{"compound": "Ag2GeS3", "space_group": "Cc, No. 9", "method": "ML-r2SCAN shifted to the HSE06 gap", "ideal solar cell efficiency η (thickness L = 0.5 μm, direct absorption) [%]": 26.3}
{"compound": "PuTl2BaCl8", "space_group": "Pmmm, No. 47", "method": "ML-r2SCAN+rVV10 shifted to the HSE06 gap", "ideal solar cell efficiency η (thickness L = 0.5 μm, direct absorption) [%]": 22.4}
{"compound": "PdRuBr6", "space_group": "C2/m", "method": "ML-r2SCAN+rVV10 shifted to the HSE06 gap", "ideal solar cell efficiency η (thickness L = 0.5 μm, direct absorption) [%]": 27.9}
{"compound": "Au2WHf2CaO12", "space_group": "Cm, No. 8", "method": "ML-r2SCAN+U shifted to the HSE06 gap", "ideal solar cell efficiency η (thickness L = 0.5 μm, direct absorption) [%]": 5.1}
{"compound": "C10H12Cl4CdN2", "space_group": "P21", "method": "ML-r2SCAN+rVV10 shifted to the HSE06 gap", "ideal solar cell efficiency η (thickness L = 0.5 μm, direct absorption) [%]": 0.0}
{"compound": "MgBi4Te7", "space_group": "P-3m1, No. 164", "method": "ML-r2SCAN+rVV10 shifted to the HSE06 gap", "ideal solar cell efficiency η (thickness L = 0.5 μm, direct absorption) [%]": 23.6}
{"compound": "Al4ZnP4S", "space_group": "C2, No. 5", "method": "ML-r2SCAN shifted to the HSE06 gap", "ideal solar cell efficiency η (thickness L = 0.5 μm, direct absorption) [%]": 2.4}
{"compound": "SrHgBi4S8", "space_group": "P-3", "method": "ML-r2SCAN shifted to the HSE06 gap", "ideal solar cell efficiency η (thickness L = 0.5 μm, direct absorption) [%]": 17.9}
{"compound": "NpKF8", "space_group": "P4/nmm, No. 129", "method": "ML-r2SCAN shifted to the HSE06 gap+SOC", "ideal solar cell efficiency η (thickness L = 0.5 μm, direct absorption) [%]": 3.5}
{"compound": "ZnRbN", "space_group": "C2/m, No. 12", "method": "ML-r2SCAN+rVV10 shifted to the HSE06 gap", "ideal solar cell efficiency η (thickness L = 0.5 μm, direct absorption) [%]": 23.8}
{"compound": "Y4ZnSi5O17", "space_group": "P21/m, No. 11", "method": "ML-r2SCAN shifted to the HSE06 gap", "ideal solar cell efficiency η (thickness L = 0.5 μm, direct absorption) [%]": 0.1}
{"compound": "ordered Ba1.5Sr1.5Nb5NO14", "space_group": "P21/c, No. 14", "method": "ML-r2SCAN shifted to the HSE06 gap", "ideal solar cell efficiency η (thickness L = 0.5 μm, direct absorption) [%]": 1.7}
{"compound": "CdCaCs2As2", "space_group": "P-4m2, No. 115", "method": "ML-r2SCAN+rVV10 shifted to the HSE06 gap", "ideal solar cell efficiency η (thickness L = 0.5 μm, direct absorption) [%]": 27.3}
{"compound": "FrTiP2S7", "space_group": "C2", "method": "ML-r2SCAN+rVV10 shifted to the HSE06 gap", "ideal solar cell efficiency η (thickness L = 0.5 μm, direct absorption) [%]": 8.4}
{"compound": "W2Sb(PO4)3", "space_group": "C2/c", "method": "ML-r2SCAN+U shifted to the HSE06 gap", "ideal solar cell efficiency η (thickness L = 0.5 μm, direct absorption) [%]": 7.4}
{"compound": "Ba3RbSbO6", "space_group": "R-3c, No. 167", "method": "ML-r2SCAN shifted to the HSE06 gap", "ideal solar cell efficiency η (thickness L = 0.5 μm, direct absorption) [%]": 0.0}
{"compound": "Ta3Ca2Sr4N9", "space_group": "Pca21, No. 29", "method": "ML-r2SCAN shifted to the HSE06 gap", "ideal solar cell efficiency η (thickness L = 0.5 μm, direct absorption) [%]": 1.2}
{"compound": "Mg4Nb2O9", "space_group": "P-3c1", "method": "ML-r2SCAN+rVV10 shifted to the HSE06 gap", "ideal solar cell efficiency η (thickness L = 0.5 μm, direct absorption) [%]": 0.0}
{"compound": "SnPb2Br8", "space_group": "C2/m, No. 12", "method": "ML-r2SCAN+rVV10 shifted to the HSE06 gap", "ideal solar cell efficiency η (thickness L = 0.5 μm, direct absorption) [%]": 6.9}
{"compound": "BeCu2SiO4", "space_group": "I-42m, No. 121", "method": "ML-r2SCAN shifted to the HSE06 gap", "ideal solar cell efficiency η (thickness L = 0.5 μm, direct absorption) [%]": 4.5}
{"compound": "MgRbCs2H5", "space_group": "I4/mcm, No. 140", "method": "ML-r2SCAN shifted to the HSE06 gap", "ideal solar cell efficiency η (thickness L = 0.5 μm, direct absorption) [%]": 0.3}
{"compound": "Ca2AsO4", "space_group": "Pna21, No. 33", "method": "ML-r2SCAN+U shifted to the HSE06 gap", "ideal solar cell efficiency η (thickness L = 0.5 μm, direct absorption) [%]": 0.1}
{"compound": "Pb16H26O2Se2", "space_group": "Cc, No. 9", "method": "ML-r2SCAN+rVV10 shifted to the HSE06 gap", "ideal solar cell efficiency η (thickness L = 0.5 μm, direct absorption) [%]": 17.2}
{"compound": "Ra2SrSeS6", "space_group": "R-3", "method": "ML-r2SCAN shifted to the HSE06 gap", "ideal solar cell efficiency η (thickness L = 0.5 μm, direct absorption) [%]": 21.9}